Rough figures, taken from calculations and perturbed at random

When the silicon vacancy beside a Ge_Si substitution in quartz (SiO2) in P3221 is calculated with approximate HSE06 (remark: Ge_Si–v_Si(-1) may not be converged; Ge_Si–v_Si(-2) can rearrange into a lower defect; Ge_Si–v_Si(-2) may not be converged; Ge_Si–v_Si can rearrange into a lower defect), the ε(-1/-2) measured down from the conduction band edge is 2.68 eV.
We ran approximate HSE06 on Ti on the Al sublattice with Ge substituting for Al as its nearest neighbour in alpha-Al2O3 in R-3c and found that its ε(+1/-1) measured down from the conduction band edge is 2.89 eV.
When C occupying one Si site and the F_C substitutional defect side by side in 4H-SiC is calculated with approximate HSE06, the +3/+2 thermodynamic level below the CBM is 2.58 eV.
When the Se_S-H_i pair in bulk 2H-MoS2 is calculated with approximate HSE06, the transition level below conduction band (0/-1) is 0.15 eV.